Formula, Space group, System, Theory, Remark, Result
zinc blende-type SiC(110) covered by Pd(111), -, -, ML-r²SCAN+rVV10 with HSE06 band edges, -, n-type Schottky barrier 0.89 eV
orthorhombic LiBiSe, "Pnma, orthorhombic", -, ML-r²SCAN+rVV10, -, CBM effective mass 0.263 m0
BaMg2Sb2(10-11) [P-3m1]/Sr2NI(10-14) [R-3m] stack, -, -, ML-r²SCAN+rVV10 with HSE06 band edges, -, barrier height for holes going from BaMg2Sb2 to Sr2NI 0.93 eV
tetragonal BaSrFeGe4Os, "P4/nmm, tetragonal", -, ML-r2SCAN, -, estimated band-gap energy 0.00 eV
ML PbI2/Ta(100) interface, -, -, ML-r²SCAN+rVV10, -, energy per unit area to separate the interface into unrelaxed slabs 2.47 J/m²
monoclinic Mg3PtO2(BO3)2, "C2/m, monoclinic", -, ML-r2SCAN, -, optical permittivity ε_opt 3.84
In0.9375Ga0.0625As/AlAs0.375Sb0.625 on AlAs0.25Sb0.75(110), -, -, ML-HSE06 with spin–orbit coupling, this method failed a lab check, barrier height for holes going from In0.9375Ga0.0625As to AlAs0.375Sb0.625 -0.03 eV
monoclinic HfTi4Ru, "C2/m, monoclinic", -, ML-r2SCAN, -, estimated band-gap energy 0.00 eV
ML GaS/TaSe2 interface, -, -, ML-r²SCAN+rVV10 with HSE06 band edges, this method failed a lab check, n-type Schottky barrier 1.95 eV
rhombohedral Ba7ZrSc6S6O12, "R-3, rhombohedral", -, ML-r²SCAN+rVV10, -, formation energy per atom -3.21 eV per atom
2L-SbOS2, -, -, ML-r²SCAN+rVV10, this method failed a lab check, work of separation 0.312 J/m²
Rb2AgB3F12, F-43m, -, ML-r2SCAN, without LO-TO splitting, highest phonon wavenumber at q = 0 (without LO–TO splitting) 1121 1/cm
Sn0.46Ga0.39Zn0.15O1.66 glass, -, -, ML-r²SCAN+rVV10, a learned potential made the glass, elastic modulus 124 GPa
CoSi/ZnO(10-10), -, -, ML-r2SCAN, -, energy per unit interface area 1.64 J/m²
Tl(0001) on BN(0001) (layered boron nitride structure), -, -, ML-r²SCAN+rVV10 with HSE06 band edges, -, n-type Schottky barrier 2.32 eV
amorphous Si77Ga23 oxide, -, -, ML-r2SCAN, a learned potential made the glass, low-frequency dielectric constant 4.74
Ga(010) on W-ended WC(0001) (tungsten carbide structure), -, -, ML-r²SCAN+rVV10, this method failed a lab check, work of separation 3.43 J/m²
amorphous SiO2/HfO2 stack with an oxide layer whose cations are 75% polonium and 25% lutetium, -, -, ML-r2SCAN, a learned potential made the glass; this method failed a lab check; the HfO2 is largely crystalline, threshold voltage shift -0.772 V
triclinic Cu2NiLa3(AsO4)6, "P1, triclinic", -, ML-r²SCAN+U, -, CBM effective mass 17.6 m0
ML BiOBr/Ta(110) interface, -, -, ML-r²SCAN+rVV10, -, energy per unit area to separate the interface into unrelaxed slabs 0.65 J/m²
ZrO2/Mg3Pd interface, -, -, ML-r2SCAN, a learned potential made the glass; this method failed a lab check, eWF 3.53 eV
Ta3Au/ZnSe(001), -, -, ML-r2SCAN, -, energy per unit interface area 0.85 J/m²
"In0.6875Al0.0625Ga0.25As–InAsP (81.25% P) heterointerface, pseudomorphic on InP(110)", -, -, ML-HSE06 with spin–orbit coupling, this method failed a lab check, barrier height for electrons going from In0.6875Al0.0625Ga0.25As to InAs0.1875P0.8125 0.22 eV
ZnAl2S4, Fd-3m, N on S's site, ML-r²SCAN with HSE06 band edges, further charges may be stable, acceptor level (-/0) above Ev 0.52 eV